Calculated results with some random noise added

At the approximate HSE06 level, Ga on Al's site next to Ga on Al's site in θ-Al2O3 shows a E_B (neutral) of 0.17 eV. According to approximate HSE06, P on N's site next to a vacancy of Ga in wurtzite GaN [P63mc] (remark: P_N–v_Ga(0) can rearrange into a lower defect; P_N–v_Ga can rearrange into a lower defect) has a binding energy for all-neutral constituents of 2.66 eV. At the approximate HSE06 level, the O_C-P_Si complex in 3C-SiC [F-43m] shows a binding energy with pair and constituents neutral of 1.34 eV. According to approximate HSE06, the nearest-neighbour pair of one Lu atom in place of a host Hf atom and the Si-on-Hf substitution in monoclinic HfO2 [P21/c] (remark: some electrons of Lu_Hf–Si_Hf(-2) may be the host's own) has a binding energy (positive if they attract) (Lu_Hf(-1) + Si_Hf(-1) → Lu_Hf–Si_Hf(-2)) of 0.43 eV. At the approximate HSE06 level, the Ca_Zr-Ge_Zr pair in monoclinic ZrO2 (remark: the host may rearrange around Ca_Zr–Ge_Zr(0); the host may rearrange around Ca_Zr(0)) shows a complex binding energy for total charge 0 of 0.92 eV. At the approximate HSE06 level, a nearest-neighbor pair of interstitial Li and substitutional Ga on the As sublattice in zinc-blende GaAs [F-43m] shows a binding energy with pair and constituents neutral of 1.94 eV. At the approximate HSE06 level, Mg substituting for Hf paired with interstitial H at nearest-neighbour distance in Hf0.5Zr0.5O2 in hafnia's polar orthorhombic form, with Hf and Zr in alternate (001) planes (remark: the host may rearrange around Mg_Hf–H_i(+1); the host may rearrange around Mg_Hf(0)) shows a stabilization energy of the pair in Mg_Hf(0) + H_i(+1) → Mg_Hf–H_i(+1) of 0.99 eV.